Surrogate-model predictions:

According to ML-r2SCAN+rVV10 with HSE06 band edges, a Si<sub>3</sub>N<sub>4</sub>(10-10) (P6<sub>3</sub>/m)/CaAgAs(10-10) (P-62m) stack, lattice match 2 has a conduction-band offset (film minus the substrate) of 3.2 eV.
According to ML-r2SCAN + spin-orbit coupling, rhombohedral ZrLi<sub>2</sub>I<sub>6</sub> in R-3 has a conduction-band spin splitting of 0 meV.
At the ML-r²SCAN level, orthorhombic Au<sub>6</sub>MgCa<sub>3</sub>Ge<sub>4</sub> in Imm2 shows a figure of merit ρλ along the optimal transport axis of 17 ×10⁻¹⁶ Ω m².
At the ML-r²SCAN level, orthorhombic ZnRhCe in Pnma shows a density ρ of 8.8 g/cm³.